Surrogate-model predictions for materials that may not exist (not first-principles results)

Crystal & Space group & Theory & Remark & Result \\
\hline
Cr(110) deposited on BaF$_{2}$(110) & - & ML-r2SCAN+rVV10 & this method failed a lab check & work of adhesion (at most twice the metal's surface energy) 0.6 J/m² \\
BeCrTeO6 & P-31c & ML-HSE06 & - & refractive index 2.2 \\
cubic GaMgHf$_{2}$ & Fm$\bar{3}$m & ML-r²SCAN & - & interband ε2 (1.25 eV) 26 \\
TiTa3(PO4)6 & P1 & ML-r2SCAN+U & - & longitudinal sound speed 5.4 km/s \\
rhombohedral Er$_{8}$Y$_{24}$P$_{24}$N$_{3}$O & R3m & ML-r²SCAN & - & reflectance (550 nm) 31 % \\
tetragonal V$_{8}$Y$_{7}$LaO$_{32}$ & I$\bar{4}$ & ML-r²SCAN & - & electronic polarisability 51 Å³ per formula unit \\
NpCo6 & Pm-3m & ML-r²SCAN & - & cohesive energy 4.7 eV/atom \\
monoclinic W$_{2}$RbCsO$_{7}$ & C2/m & ML-r2SCAN+rVV10 shifted to the HSE06 gap & - & onset of direct absorption at 10 per μm 5.4 eV \\